A fitted model's guesses for real and hypothetical materials (not calculations).

With ML-r2SCAN+rVV10, we obtain for amorphous Ge16As44S40 (remark: a learned potential made the glass) a mass density of 3.61 g/cm3.
Calculations on amorphous Ta87Si9Ba4 oxide with ML-r2SCAN+rVV10 (remark: a learned potential made the glass) yield a mass density of 6.96 g/cm3.
Calculations on strontium-silicon-boron glass (23 at.% Sr, 30 at.% Si and 47 at.% B) with ML-r²SCAN (remark: a learned potential made the glass) yield a mass density of 3.48 g/cm3.
With ML-r2SCAN+rVV10, we obtain for amorphous Ti53Zr35Y12 oxide (remark: a learned potential made the glass) a mass density of 4.70 g/cm3.
Calculations on Si24.5Ca14.2B4.3O31.9N25.1 glass with ML-r2SCAN+rVV10 (remark: a learned potential made the glass) yield a mass density of 2.76 g/cm3.
With ML-r2SCAN+rVV10, we obtain for Zr16.7Si12.9Bi4.4O65.9 glass (remark: a learned potential made the glass) a mass density of 4.69 g/cm3.
Calculations on amorphous Nb46Si41Hf13 oxide with ML-r2SCAN+rVV10 (remark: a learned potential made the glass) yield a mass density of 3.88 g/cm3.
Calculations on Zr29.4La4.8O65.9 glass with ML-r2SCAN+rVV10 (remark: a learned potential made the glass) yield a mass density of 5.63 g/cm3.